Machine-learning estimates, not calculations

Calculations on cubic nickel monoaluminide (110)/cubic zinc selenide (110) with estimated r2SCAN+rVV10 (remark: this method failed a lab check: work of separation) yield a work of separation of 0.93 J/m². With estimated r2SCAN+rVV10, we obtain for P42/n Zr3Ge(100) on Pnma Ca2GeO4(010) (remark: this method failed a lab check: work of separation) a work of separation of 1.75 J/m².